# Output of a DFT surrogate for materials that may not exist

- Zr3Te2Se4 (No. 156): ML-r2SCAN+rVV10 shear modulus 20.7 GPa
- KF(100) (Fm-3m)/SiO2(10-11) (P3221), lattice match 3: ML-r2SCAN+rVV10 (remark: this method failed a lab check) work of separation 1.20 J/m²
- Zr2Rh3Ir3Au4 (No. 164): ML-r²SCAN shear modulus 71 GPa
- (110)-oriented ordered Cs1.5Li1.5Cu2S7 surface (No. 19): ML-r²SCAN ionization potential 3.92 eV
- Ca2HgSe3 (No. 15): ML-r2SCAN+rVV10 mean lattice thermal conductivity with one isotope of each element at 300 K by the Boltzmann equation in r2SCAN 0.97 W/(m K)
- Zn3Ba/a-Al2O3 stack: ML-r²SCAN (remark: a learned potential made the glass) unrelaxed work of separation 1.55 J/m²
- (100)-oriented Sc2B3N5 surface (No. 44), from the bulk band edges: ML-HSE ionization potential 5.02 eV
- Pt5Ag3 (No. 229), neutral missing platinum atom, under platinum-rich conditions: ML-r²SCAN formation energy 0.65 eV
- Be2OS (No. 122): ML-r²SCAN hole mass 0.91 m_e
- (001)-oriented Hf4TaC4 surface (No. 87): an ML model of the study of adsorption in HSE06+D4 (starting from r2SCAN's structures) adsorption energy of H by HSE06+D4 -1.02 eV
- (001)-oriented HfCo6Ga surface (No. 123): an ML model of the study of adsorption in HSE06+D4 (starting from r2SCAN's structures) adsorption energy of H by HSE06+D4 -0.76 eV
- LiZnFeF6 (No. 150), T/K = 300: ML-r²SCAN isotopically pure lattice thermal conductivity 2.80 W/(m K)
- Zn3P2 (P42/nmc): ML-r2SCAN+rVV10 formation energy -0.24 eV/atom
- CdAlAsSe (No. 6): ML-r2SCAN and PBEsol+U electronic permittivity 7.78
- La3Co9Ge2C6 (No. 6): ML-r²SCAN formation energy -0.15 eV/atom
- InGa3N4 (P63mc), neutral N vacancy, N-rich: ML-r²SCAN formation energy 2.03 eV